CdZnS2 [#8], Cd vacancy, in the growth that favours it most / ML-r2SCAN+rVV10 with HSE06 band edges (remark: further charges may be stable) / charge-state +2 formation energy (E_F at the VB maximum): 1.33 eV
Ca2ZnSe3 [#9], Se self-interstitial, in the growth that favours it most / ML-r2SCAN+rVV10 with HSE06 band edges (remark: further charges may be stable) / charge-state +2 formation energy (E_F at the VB maximum): 0.06 eV
LaBr2F [#62], La self-interstitial, in the growth that favours it most / ML-r2SCAN with HSE06 band edges (remark: further charges may be stable) / charge-state +2 formation energy (E_F at the VB maximum): -2.57 eV
RbGdO2 [R-3m], interstitial O, in the growth that favours it most / ML-r2SCAN with HSE06 band edges (remark: further charges may be stable) / charge-state +2 formation energy (E_F at the VB maximum): 1.21 eV
double perovskite Ca3TeO6, substitutional C impurity at the O site, in the growth that favours it most / ML-r2SCAN with HSE06 band edges (remark: further charges may be stable) / charge-state +2 formation energy (E_F at the VB maximum): 1.29 eV
Dy2OS2 [P21/c], N on O's site, in the growth that favours it most / ML-r2SCAN with HSE06 band edges (remark: further charges may be stable) / charge-state +2 formation energy (E_F at the VB maximum): 0.31 eV
SrY2O4 [Fd-3m], N on O's site, in the growth that favours it most / ML-r2SCAN with HSE06 band edges (remark: further charges may be stable) / charge-state +2 formation energy (E_F at the VB maximum): -0.26 eV
AgAlSe2 [#122], Al-on-Se antisite, in the growth that favours it most / ML-r2SCAN+rVV10 with HSE06 band edges (remark: further charges may be stable) / charge-state +2 formation energy (E_F at the VB maximum): 2.93 eV